{"formula": "amorphous silicon tantalum oxynitride (Si0.91Ta0.09O0.898N0.765)", "xc": "ML-r2SCAN with HSE06's shift", "remark": "a learned potential made the glass; this method failed a lab check", "predicted Tauc gap [eV]": 3.93}
{"formula": "Ti4Re3Al", "sg": "Pmmm", "xc": "ML-r²SCAN", "predicted band gap [eV]": 0.00}
{"formula": "Al2Cr3O12", "sg": "R-3", "xc": "ML-G0W0 with spin-orbit coupling", "predicted band gap [eV]": 4.61}
{"formula": "Nb11Tc7O52", "sg": "P1", "xc": "ML-r2SCANh", "remark": "without LO-TO splitting", "highest zone-center phonon frequency [cm⁻¹]": 1097}
{"formula": "amorphous Sb18Ga13Te44Se25", "xc": "ML-HSE", "remark": "a learned potential made the glass", "predicted gap without tail states [eV]": 1.41}
{"formula": "Ce(001) on top of LaScO3(010)", "xc": "ML-r2SCAN+rVV10 with HSE06 band edges", "electron barrier [eV]": 1.71}
{"formula": "CoY gate on a-HfO2", "xc": "ML-r²SCAN", "remark": "a learned potential made the glass", "unrelaxed work of separation [J/m²]": 3.14}
{"formula": "NiTiWO6", "sg": "P-31c", "xc": "ML-r2SCAN+U", "shear modulus [GPa]": 81}
{"formula": "Fr2RbV3F12", "sg": "R-3", "xc": "ML-r2SCAN+U", "bulk modulus [GPa]": 30.0}
{"formula": "CrAsS", "sg": "P2_13", "case": "at T = 300 K", "xc": "ML-r²SCAN", "isotopically pure lattice thermal conductivity [W/(m K)]": 25.3}
{"formula": "F-43m GaP(110) on P63/mmc Li3P(10-11)", "xc": "ML-r2SCAN+rVV10", "remark": "this method failed a lab check", "work of separation [J/m²]": 0.76}
{"formula": "Ca2GaAsSe5", "sg": "Cmc2_1", "xc": "ML-r2SCAN+rVV10", "hole mass [m_e]": 0.64}
{"formula": "MgAu contact to AlGaAs2(001)", "xc": "ML-r²SCAN", "interface energy [J/m²]": 0.68}
{"formula": "ScIn3 contact to CdSe(0001)", "xc": "ML-r²SCAN", "interface energy [J/m²]": -0.50}
{"formula": "TlCoHfSe3", "sg": "P2_1/m", "xc": "ML-HSE", "predicted band gap [eV]": 1.27}
{"formula": "La5AlTe4", "sg": "I4/m", "xc": "ML-HSE", "predicted band gap [eV]": 0.00}
{"formula": "amorphous Mo79B21 oxide", "xc": "ML-r2SCAN+rVV10", "remark": "a learned potential made the glass", "density [g/cm³]": 4.22}
{"formula": "Rb7Mg2VNi2F18", "sg": "C2/m", "xc": "ML-r2SCAN+U", "hole mass [m_e]": 48}
{"formula": "Zr2Ti4Sb6S3", "sg": "I4", "xc": "ML-r²SCAN", "bulk modulus [GPa]": 78}
{"formula": "Sc2HfIr4", "sg": "Immm", "xc": "ML-r²SCAN", "predicted band gap [eV]": 0.00}
{"formula": "Ga3InP4", "sg": "P-43m", "case": "V_P defect", "xc": "ML-r2SCAN with HSE06 band edges", "remark": "further charges may be stable", "transition level above valence band (+1/0) [eV]": 1.11}
{"formula": "Fr2VCl6", "sg": "I4/mmm", "xc": "ML-r2SCAN+U+rVV10", "mean electron effective mass [electron masses]": 5.0}
{"formula": "(1 0 3) Cr3Se2 surface", "sg": "I4/mmm", "xc": "ML-RPBE", "adsorption energy of H by RPBE [eV]": 0.24}
{"formula": "SiTeSe", "sg": "Pnnn", "xc": "ML-G0W0 with spin-orbit coupling", "predicted band gap [eV]": 2.34}
{"formula": "(0 0 1) monoclinic CsLiSO4 surface", "case": "from the bulk band edges", "xc": "ML-HSE", "ionization potential [eV]": 7.09}
{"formula": "MgS2", "sg": "Pnnm", "xc": "ML-r²SCAN", "bulk modulus [GPa]": 63}
{"formula": "P42/m La2Pd2O5(110) on F-43m BN(110)", "xc": "ML-r2SCAN+rVV10", "remark": "this method failed a lab check", "work of separation [J/m²]": 1.21}
{"formula": "amorphous Si63B15Al14Au8 oxide", "xc": "ML-r2SCAN+rVV10", "remark": "a learned potential made the glass", "density [g/cm³]": 2.60}
{"formula": "RuOCl2 (2L)", "xc": "ML-r2SCAN+rVV10", "remark": "this method failed a lab check", "work of separation [J/m²]": 0.270}
{"formula": "amorphous Ga24Zn15Te61", "xc": "ML-r2SCAN+rVV10", "remark": "a learned potential made the glass", "formation energy [eV/atom]": -0.27}
{"formula": "Ga3Te2", "sg": "P-3m1", "case": "Ga and Te on each other's sites, charge: 0", "xc": "ML-r²SCAN", "energy to exchange two nearby atoms [eV]": 1.72}
{"formula": "CsBi3Se5", "sg": "P-1", "xc": "ML-r2SCAN+rVV10", "static dielectric constant": 45.4}